Machine-learning estimates, not calculations

estimated r2SCAN+rVV10 gives P6/mmm ThIr5(10-10) on Pm-3m RuAl(100) an ideal work of separation (W_sep) of 4.9 J/m². estimated r2SCAN+rVV10 predicts that Ga (010) deposited on Ca-terminated CaTiO3 (010) (orthorhombic perovskite structure) (remark: this method failed a lab check: a work of adhesion's change between two substrates) has a separation work of 0.9 J/m². estimated r2SCAN+rVV10 gives Pm-3m HoRh(110) on P63/mmc Be(0001) an ideal work of separation (W_sep) of 2.9 J/m². estimated r2SCAN+rVV10 predicts that orthorhombic RuGa2 (001) with a β-DyH2 (111) overlayer (remark: this method failed a lab check: work of separation) has an ideal work of separation (W_sep) of 2.2 J/m². estimated r2SCAN+rVV10 predicts that P4/mbm Nb3B2(100) on Fm-3m NaF(100) (remark: this method failed a lab check: work of separation) has an ideal work of separation (W_sep) of 1 J/m². estimated r2SCAN+rVV10 predicts that cubic Xe (100) with a cubic LiZn (100) overlayer (remark: this method failed a lab check: work of separation) has an ideal work of separation (W_sep) of 0.2 J/m². estimated r2SCAN+rVV10 gives TiAl(101) on BaO(001) (rock salt structure) (remark: this method failed a lab check: a work of adhesion's change between two substrates) a separation work of 1.1 J/m². estimated r2SCAN+rVV10 predicts that hexagonal LiO (11-20) with a TiO2 (100) [P4_2/mnm] overlayer has an ideal work of separation (W_sep) of 1.3 J/m².